Learned estimates of DFT results for materials that may not exist (not calculations):

AlZr4Ag (space group P2/c, no. 13) | ML-r2SCAN | Poisson ratio 0.34
BaRu2In5 (space group Immm, no. 71) | ML-r2SCAN | Poisson ratio 0.28
CrH36C29S2N9 (space group Cmm2, no. 35) | ML-r²SCAN+rVV10 | Poisson ratio 0.31
Ba2MgOs2PtO12 (space group R-3m) | ML-r²SCAN+U | Poisson ratio 0.32
Sn(VF6)F (space group P1, no. 1) | ML-r²SCAN+rVV10 | Poisson ratio 0.21
Ba3GaIn12 (space group P4/mmm, no. 123) | ML-r2SCAN | Poisson ratio 0.30
Sc2Al4GeC3O5 (space group P-4, no. 81) | ML-r2SCAN | Poisson ratio 0.26
CrNbO4 (space group I41md, no. 109) | ML-r²SCAN+U | Poisson ratio 0.29
TiCo20Ni4Mo7 (space group Pmn21, no. 31) | ML-r2SCAN | Poisson ratio 0.30
C13H20O3 (space group P-1, no. 2) | ML-r2SCAN | Poisson ratio 0.28
BaS8 (space group C2, no. 5) | ML-r2SCAN | Poisson ratio 0.30
ZrCu2Rh20 (space group Fd-3m, no. 227) | ML-r2SCAN | Poisson ratio 0.29